{"compound": "potassium bromide (KBr)", "space_group": "Fm-3m", "method": "ML-r2SCAN and r2SCAN+rVV10", "ion-clamped dielectric constant": 2.46}
{"compound": "La3ZnN", "space_group": "Pm-3m", "method": "ML-r2SCAN+rVV10", "shear modulus [GPa]": 38.0}
{"compound": "amorphous AlSe (atomic ratio Al:Se = 32:68)", "method": "ML-r2SCAN+rVV10", "remark": "a learned potential made the glass", "E-modulus [GPa]": 27.8}
{"compound": "Sr2HfGe2O8", "space_group": "P1", "method": "ML-HSE06 hybrid DFT", "estimated Eg [eV]": 5.54}